Estimates for ideal, clean interfaces

formula	theory	remark	work of separation [J/m²]
nickel(111) [Fm$\bar{3}$m] on an indium oxyfluoride (100) [Fddd] substrate	ML-estimated r2SCAN+rVV10	this method failed a lab check: work of separation	1.63
R-3m CuAlO2(11-20) on Pm-3m CsPbBr3(110)	ML-estimated r2SCAN+rVV10	-	0.63
NbIr$_3$(100) [Pm$\bar{3}$m] on a RuGa$_2$(111) [Fddd] substrate	ML-estimated r2SCAN+rVV10	this method failed a lab check: work of separation	3.99
R-3c Ni3C(01-12) on Pm-3m AuZn(110)	ML-estimated r2SCAN+rVV10	-	3.28
AlGaAs$_2$(100) [P$\bar{4}$m2] [zincblende (110)] on a potassium aurate (010) [Pmmm] substrate	ML-estimated r2SCAN+rVV10	-	0.23
technetium(10$\bar{1}$1) [P6$_3$/mmc] on a zinc metasilicate (100) [C2/c] substrate	ML-estimated r2SCAN+rVV10	this method failed a lab check: work of separation	1.89
molybdenum(110) [Im$\bar{3}$m] on a ZrRu(110) [Pm$\bar{3}$m] substrate	ML-estimated r2SCAN+rVV10	-	5.33
I4/mcm Ta5Si3(110) on Pm-3m Pd3Sn(110)	ML-estimated r2SCAN+rVV10	-	3.95
YPt$_3$(111) [Pm$\bar{3}$m] on a ruthenium diphosphide (001) [Pnnm] substrate	ML-estimated r2SCAN+rVV10	this method failed a lab check: work of separation	3.34
LiZn(110) [Fd$\bar{3}$m] on a tungsten disilicide (101) [I4/mmm] substrate	ML-estimated r2SCAN+rVV10	-	2.37
cesium zirconium chloride (100) [Fm$\bar{3}$m] on a dicalcium germanide (001) [Pnma] substrate	ML-estimated r2SCAN+rVV10	-	0.45
Zr$_5$Al$_3$C(10$\bar{1}$1) [P6$_3$/mcm] on a tantalum ditelluride (20$\bar{1}$) [C2/m] substrate	ML-estimated r2SCAN+rVV10	-	1.62